Estimates from a network trained on simulations for real and hypothetical materials (not simulated directly)

Calculations on MnW2O6 in I41/a with ML-HSE yield an electronic permittivity of 6.1. Calculations on Sr5Li2GeO13 in #3 with ML-r²SCAN yield an electronic permittivity by r2SCAN of 3.2. With ML-r²SCAN, we obtain for HfZr2Ni4Sb4 in #121 an electronic permittivity by r2SCAN of 18. With ML-r2SCAN+U+rVV10 and HSE06, we obtain for NH4Co(HSeO2)Cl2 in C2/c an electronic permittivity of 3.1.